HfO$_2$ with a Zn$_3$Ru metal gate
functional: ML-r²SCAN
remark: a learned potential made the glass
unrelaxed work of separation: 1.1 J m-2